Estimates, from a fitted model

# ML-estimated enthalpy of formation [eV atom⁻¹]
TiAl1.83Fe1.17 -0.41
Fe2.176Pb0.544Ga0.16O4 (Fd-3m) -1.6
Ba3SnF8 (Fm-3m) -3.7
HgNaCl₃ -1.3
Ir₃Sm₇ -0.62
B₂Br₃Cl₆Cs₃ -1.6
LiS -1.1
Sr2YCu3O7 -2.2
GeNi5 -0.20
B₄Ru -0.22
Sn₂TiI₈ -0.61
Pb₃Hf₅ -0.36
ScI₃ (C2/m, no. 12) -1.4
FeTbS₃ -1.5
TiCl₅ -1.6
Zn₅Al₂Ge₂S₁₂ -1.0
KSbW₂O₈ -2.1
CrH₃ 0.09
BiSc -0.9
NaIBr₂ -1.0
Gd₃OPSe₂ (C2/m, no. 12) -2.5
ErOF -4.2
PBr₄ -0.44
Ca4LuB3O10 -3.3